Q: What does ML-r²SCAN give for LaAlTeO6 (P-6c2)?
A: The predicted smallest direct band-gap energy Eg,dir is 4.44 eV.

Task: estimate the ML-r²SCAN result for the molybdenum chromium silicide MoCr3Si8 (P4/mmm).
Answer: cohesive energy 4.74 eV/atom